Neural-network predictions for known or invented materials (not first-principles results).

Calculations on cubic NaCaCoH6 in F-43m, no. 216 with ML-r2SCAN+SOC yield an energy separation of the spin-split conduction bands of 0.1 meV.
Calculations on tetragonal La2Pd3PtBi4 in P-4m2, no. 115 with ML-r2SCAN+rVV10 yield a free-carrier plasma energy without interband screening of 3.67 eV.